Estimates for ideal, clean interfaces

Task: estimate the ML-estimated r2SCAN+rVV10 result for the Mo (111) [Im-3m]/ZrRh3 (110) [Pm-3m] interface.
Answer: ideal work of separation (W_sep) 5.39 J m⁻²

Q: What does ML-estimated r2SCAN+rVV10 give for the scheelite-structured CaWO4 (112)–Co (0001) interface (remark: this method failed a lab check: a work of adhesion's change between two substrates)?
A: The separation work is 0.83 J m⁻².

Q: What does ML-estimated r2SCAN+rVV10 give for the YZn (100) [Pm-3m]/ScRh3 (110) [Pm-3m] interface?
A: The ideal work of separation (W_sep) is 4.24 J m⁻².

Q: What does ML-estimated r2SCAN+rVV10 give for the YB2 (10-11) [P6/mmm]/MoS2 (0001) [P63/mmc] interface (remark: this method failed a lab check: work of separation)?
A: The ideal work of separation (W_sep) is 0.93 J m⁻².

Task: estimate the ML-estimated r2SCAN+rVV10 result for P21/c SrBiO3(10-1) on Fm-3m PbS(110).
Answer: ideal work of separation (W_sep) 0.99 J m⁻²

Q: What does ML-estimated r2SCAN+rVV10 give for F-43m GaSb(111)A on P-3m1 MgAl2C2(0001)?
A: The ideal work of separation (W_sep) is 0.84 J m⁻².

Q: What does ML-estimated r2SCAN+rVV10 give for I41/amd Mo2N(001) on P-3m1 SiTe2(01-11)?
A: The ideal work of separation (W_sep) is 2.06 J m⁻².

Task: estimate the ML-estimated r2SCAN+rVV10 result for Pa-3 RuTe2(100) on P4/nmm LaOCl(001).
Answer: ideal work of separation (W_sep) 0.23 J m⁻²

Q: What does ML-estimated r2SCAN+rVV10 give for the TmMg (110) [Pm-3m]/NiSb (10-10) [P63/mmc] interface?
A: The ideal work of separation (W_sep) is 2.71 J m⁻².

Task: estimate the ML-estimated r2SCAN+rVV10 result for the K2Se3 (110) [Cmc21]/CaCrO4 (100) [I41/amd] interface.
Answer: ideal work of separation (W_sep) 0.47 J m⁻²

Q: What does ML-estimated r2SCAN+rVV10 give for the TaB (010) [Cmcm]/Pd (100) [Fm-3m] interface?
A: The ideal work of separation (W_sep) is 5.34 J m⁻².

Task: estimate the ML-estimated r2SCAN+rVV10 result for the BaHI (001) [P4/nmm]/Y2Ge2O7 (001) [P43212] interface.
Answer: ideal work of separation (W_sep) 0.58 J m⁻²

Task: estimate the ML-estimated r2SCAN+rVV10 result for the HfH2 (112) [I4/mmm]/TaMoN (001) [P4/nmm] interface.
Answer: ideal work of separation (W_sep) 2.13 J m⁻²

Task: estimate the ML-estimated r2SCAN+rVV10 result for the cubic perovskite-structured KMgF3 (110)–Co (0001) interface (remark: this method failed a lab check: a work of adhesion's change between two substrates).
Answer: separation work 0.52 J m⁻²

Q: What does ML-estimated r2SCAN+rVV10 give for the BiInO3 (110) [Pna21]/GaAs (100) [F-43m] interface?
A: The ideal work of separation (W_sep) is 0.93 J m⁻².

Q: What does ML-estimated r2SCAN+rVV10 give for the BeF2 (01-11) [P3121]/RbCaF3 (100) [Pm-3m] interface?
A: The ideal work of separation (W_sep) is 1.25 J m⁻².

Q: What does ML-estimated r2SCAN+rVV10 give for Pnma IrGe(001) on I41md NbP(101)?
A: The ideal work of separation (W_sep) is 2.98 J m⁻².

Q: What does ML-estimated r2SCAN+rVV10 give for the NbRh3 (100) [Pm-3m]/PdCoO2 (0001) [R-3m] interface?
A: The ideal work of separation (W_sep) is 5.66 J m⁻².

Task: estimate the ML-estimated r2SCAN+rVV10 result for the Pd2Si (10-10) [P-62m]/Pd2B (110) [Pnnm] interface.
Answer: ideal work of separation (W_sep) 2.93 J m⁻²

Task: estimate the ML-estimated r2SCAN+rVV10 result for P-31m Ta2N(10-10) on Fm-3m Al(100).
Answer: ideal work of separation (W_sep) 3.05 J m⁻²

Task: estimate the ML-estimated r2SCAN+rVV10 result for the PrB6 (111) [Pm-3m]/TiNiSn (110) [F-43m] interface (remark: this method failed a lab check: work of separation).
Answer: ideal work of separation (W_sep) 2.31 J m⁻²

Task: estimate the ML-estimated r2SCAN+rVV10 result for the Tb (0001) [P63/mmc]/Ti2GaC (0001) [P63/mmc] interface.
Answer: ideal work of separation (W_sep) 3.12 J m⁻²

Q: What does ML-estimated r2SCAN+rVV10 give for the NdGa2 (0001) [P6/mmm]/YI3 (0001) [R-3] interface (remark: this method failed a lab check: work of separation)?
A: The ideal work of separation (W_sep) is 0.87 J m⁻².

Q: What does ML-estimated r2SCAN+rVV10 give for the Ag (111) [Fm-3m]/BaPdS2 (010) [Cmcm] interface (remark: this method failed a lab check: work of separation)?
A: The ideal work of separation (W_sep) is 0.79 J m⁻².

Q: What does ML-estimated r2SCAN+rVV10 give for the HfSiS (001) [P4/nmm]/SrMg (110) [Pm-3m] interface?
A: The ideal work of separation (W_sep) is 1.01 J m⁻².

Task: estimate the ML-estimated r2SCAN+rVV10 result for the MoO2 (100) [P42/mnm]/CuBS2 (101) [I-42d] interface (remark: this method failed a lab check: work of separation).
Answer: ideal work of separation (W_sep) 0.8 J m⁻²

Q: What does ML-estimated r2SCAN+rVV10 give for Pm-3m CoGa(110) on R-3m RbLaS2(10-14) (remark: this method failed a lab check: work of separation)?
A: The ideal work of separation (W_sep) is 0.75 J m⁻².

Q: What does ML-estimated r2SCAN+rVV10 give for the AgAlSe2 (101) [I-42d]/ScPdSb (110) [F-43m] interface?
A: The ideal work of separation (W_sep) is 1.35 J m⁻².

Task: estimate the ML-estimated r2SCAN+rVV10 result for the SnSe2 (0001) [P-3m1]/AlAs (110) [F-43m] interface.
Answer: ideal work of separation (W_sep) 0.41 J m⁻²

Task: estimate the ML-estimated r2SCAN+rVV10 result for the Sc5Ge3 (0001) [P63/mcm]/Ti2AlN (0001) [P63/mmc] interface.
Answer: ideal work of separation (W_sep) 3.61 J m⁻²

Task: estimate the ML-estimated r2SCAN+rVV10 result for the Pd3Sn (100) [Pm-3m]/TiAlN2 (001) [P4/mmm] [rock salt (100)] interface.
Answer: ideal work of separation (W_sep) 3.29 J m⁻²

Q: What does ML-estimated r2SCAN+rVV10 give for the AlInP2 (112) [P-4m2] [zincblende (110)]/GaP (110) [F-43m] interface?
A: The ideal work of separation (W_sep) is 2.07 J m⁻².